{"formula": "ordered Cd0.5Zn0.5Te0.125S0.875", "sg": "No. 216", "xc": "ML-r2SCAN meta-GGA", "electronic permittivity by r2SCAN": 5.84}
{"formula": "GeSe3Sr2", "sg": "No. 15", "xc": "ML-HSE06 hybrid DFT", "electronic permittivity": 6.40}
{"formula": "cesium erbium cadmium telluride CsErCdTe3", "sg": "No. 63", "xc": "ML-HSE06 hybrid DFT", "electronic permittivity": 5.97}
{"formula": "strontium aluminum gallium oxide Sr3Al5GaO12", "sg": "No. 60", "xc": "ML-HSE06 hybrid DFT", "electronic permittivity": 2.78}